Estimates, from a fitted model

compound | ML-estimated formation enthalpy [eV/atom]
Fe0.8Zn0.2O | -1.53
CeNaK2Cl6 (Fm-3m, No. 225) | -2.43
NdGe6N9 | -0.40
H2CO3 | -1.22
PrSc2 | -0.11
Ti6O13 | -3.26
Ia-3 Cd3N2 | 0.26
In5CoPSe9 | -0.53
Cs3SbRuSe5 | -0.86
V2ReO8 | -2.02
Au3Eu7 (P6_3mc, No. 186) | -0.62
CeFe0.05Ni1.95 | -0.40
Ru3Ti5Eu2 | -0.36
Ce2Li2Rb4BCl15 | -2.29
KSrF3 | -3.69
Co5Y3O12 | -2.36